Machine-learning estimates, not calculations

At the estimated r2SCAN+rVV10 level, a Ti3Al (10-10) [P6_3/mmc]/BaNiO3 (10-10) [P6_3/mmc] junction (remark: this method failed a lab check: work of separation) shows a work of separation (WoS) of 5.3 J/m².